ML estimates for real and hypothetical materials (not simulated directly):

Sr2Ru12P7 (R3m, no. 160) | ML-DFT (r2SCAN) | plasma frequency: 2.2 eV
amorphous Ti62Ta38 oxide | ML-r2SCAN with HSE06's shift (remark: a learned potential made the glass; this method failed a lab check) | estimated optical gap E_opt from Tauc extrapolation: 4.2 eV
PbSnO3/LaLuO3 (substrate: KTaO3(001)) | an ML model of a dielectric-dependent hybrid + spin-orbit coupling (remark: this method failed a lab check) | E_v(PbSnO3) - E_v(LaLuO3): 0.0 eV
SrPtO3 in contact with Si3Ge | ML-r2SCAN with hybrid band edges (remark: a learned potential made the glass; this method failed a lab check) | conduction-band offset ΔE_c (SrPtO3 relative to Si3Ge): 1.2 eV
SrCa6Ir (C2/c, no. 15), paired Ca-on-Sr and Sr-on-Ca antisites, charge: 0 | ML-DFT (r2SCAN) | formation energy of a pair of neighbouring anti-site defects: 0.1 eV
Si0.5Zr0.5O1.45N0.36 in contact with 4H-SiC | ML-r2SCAN with hybrid band edges (remark: a learned potential made the glass; this method failed a lab check) | conduction-band offset ΔE_c (Si0.5Zr0.5O1.45N0.36 relative to 4H-SiC): 0.9 eV
monoclinic dirubidium molybdate | ML-hybrid DFT (HSE06) | electronic contribution to the dielectric constant: 2.6
AuZr2TiNi4 (Pmm2, no. 25) | ML-DFT (r2SCAN) | shear modulus G: 46 GPa
CsMnO(V2O7) (P21/c) | ML-r2SCAN+U | estimated band gap: 1.3 eV
TaMn3 (P4/mmm, no. 123) | ML-DFT (r2SCAN) | incompressibility: 105 GPa
Pt(111) on LaAlO3(10−14) (rhombohedral perovskite structure) | ML-r2SCAN+rVV10 (remark: this method failed a lab check) | work of separation (WoS): 1.3 J/m²
Hf4RhAg (P4/mmm, no. 123) | ML-DFT (r2SCAN) | plasma frequency: 3.6 eV
BaCaH2S2I2 (P63mc) | ML-DFT (r2SCAN) | shear modulus G: 7 GPa
Mg2(AsO4)F (Cc, no. 9) | ML-DFT (r2SCAN) | ε_∞ (r2SCAN): 2.7
Ga0.875In0.125P/In0.375Al0.3125Ga0.3125P (substrate: In0.5Al0.5As0.3125P0.6875(110)) | ML-HSE06 + spin-orbit coupling (remark: this method failed a lab check) | E_v(In0.125Ga0.875P) - E_v(In0.375Al0.3125Ga0.3125P): 0.3 eV
ordered Sn0.75Ge0.25O2 (Immm, no. 71), hydrogen interstitial | an ML model of the study of a defect (r2SCAN, against HSE06's band edges) (remark: further charges may be stable) | formation energy of the defect with the Fermi level at mid-gap, under growth conditions that favour it: -0.5 eV
Fe23Co4S25O6 (Pc, no. 7) | ML-hybrid DFT (HSE06) | estimated band gap: 1.3 eV
Mg2B24C (P-4n2, no. 118), hydrogen interstitial | ML-hybrid DFT (HSE06) (remark: further charges may be stable) | (0/+) level relative to the valence band maximum: 2.5 eV
MgZn4Ga2Si2N8 (P2/c, no. 13) | ML-DFT (r2SCAN) | estimated band gap: 2.1 eV
Ge0.1875Si0.8125/Ga0.1875Al0.8125As (substrate: InAs0.625P0.375(001)) | ML-HSE06 + spin-orbit coupling (remark: this method failed a lab check) | E_c(Al0.8125Ga0.1875As) - E_c(Si0.8125Ge0.1875): 0.7 eV
SmTmMn2O7 (Fd-3m, no. 227) | ML-r2SCAN+U | formation energy: -2.9 eV per atom
ordered InAs0.125P0.875 (Pm, no. 6) | ML-r2SCAN+rVV10 | isotropic average of the lattice thermal conductivity tensor at 300 K without isotopic disorder (phonon Boltzmann equation, r2SCAN meta-GGA): 41 W/m-K
ZnTe(110) on top of SnO2(110) | ML-r2SCAN+rVV10 (remark: this method failed a lab check) | work of interfacial separation: 0.8 J/m²
Sn(100) on top of CsCl(110) | ML-r2SCAN+rVV10 (remark: this method failed a lab check) | work of interfacial separation: 0.3 J/m²
CuH4ClO6·H2O (P-1) | ML-hybrid DFT (HSE06) | electronic contribution to the dielectric constant: 2.4
amorphous GeO2-Al2O3-La2O3 (molar ratio 67.5:25.8:6.6) | ML-DFT (r2SCAN) (remark: a learned potential made the glass) | energy of formation: -2.6 eV per atom
Ta2Co contact on 4H-SiC(000-1) | ML-DFT (r2SCAN) | γ_int: 1.7 J/m²
Zr2Pd contact on GaAs(100) | ML-DFT (r2SCAN) | γ_int: -0.4 J/m²
K3NbSe4 (Pnma, no. 62), potassium-site barium | ML-r2SCAN+rVV10 with HSE06 band edges (remark: further charges may be stable) | (0/+) level relative to the valence band maximum: 2.1 eV
NiCoGe2O6 (R-3, no. 148) | ML-r2SCAN+U | formation energy: -1.7 eV per atom
(100) SrZnAsF surface (P4/nmm, no. 129) | ML-r2SCAN+rVV10 | surface formation energy: 0.9 J/m²
MnPd4Zn3 (P42/nnm), (110) surface | ML-DFT (r2SCAN) | E_ad of S using r²SCAN: -1.6 eV